formula & functional & remark & electron barrier height [eV] \\
\hline
film of Ti$_{3}$AlC$_{2}$(0001) on AlInN$_{2}$(100) [wurtzite (11-20)], coincidence cell 2 & ML-r2SCAN+rVV10 with HSE06 band edges & this method failed a lab check & 0.23 \\
film of Ti$_{2}$GaN(0001) on La$_{2}$Si$_{2}$O$_{7}$(011) & ML-r2SCAN+rVV10 with HSE06 band edges & this method failed a lab check & 2.53 \\